Surrogate-model predictions

crystal & method & remark & work of separation [J m-2] \\
\hline
SrGeTeO$_6$(0001) with a MoC(11$\bar{2}$0) overlayer & surrogate r2SCAN+rVV10 & this method failed a lab check: work of separation & 0.95 \\
SiGe(110) with a Mg(10$\bar{1}$1) overlayer & surrogate r2SCAN+rVV10 & this method failed a lab check: work of separation & 1.8 \\
BiOF(001) with a KCl(110) overlayer & surrogate r2SCAN+rVV10 & - & 0.36 \\
YGa$_2$(11$\bar{2}$0) with a PdCu$_3$(100) overlayer & surrogate r2SCAN+rVV10 & - & 3.21 \\
CoSn$_2$(101) with a ZrTe(10$\bar{1}$0) overlayer & surrogate r2SCAN+rVV10 & - & 0.46 \\
ScRh$_3$(100) with a LaZn$_5$(10$\bar{1}$0) overlayer & surrogate r2SCAN+rVV10 & - & 4.2 \\
NaHoS$_2$(0001) with a Sc$_5$Si$_3$(0001) overlayer & surrogate r2SCAN+rVV10 & this method failed a lab check: work of separation & 1.58 \\
Sr$_4$P$_2$O(001) with a Zn(0001) overlayer & surrogate r2SCAN+rVV10 & this method failed a lab check: work of separation & 1.12 \\
NbP(101) with a V(110) overlayer & surrogate r2SCAN+rVV10 & - & 4.97 \\
RbO(001) with a CrN(100) overlayer & surrogate r2SCAN+rVV10 & - & 0.54 \\
Cu(111) with a LaPb$_3$(111) overlayer & surrogate r2SCAN+rVV10 & - & 2.03 \\
PbS(100) with a NiMnSb(100) overlayer & surrogate r2SCAN+rVV10 & this method failed a lab check: work of separation & 1.67 \\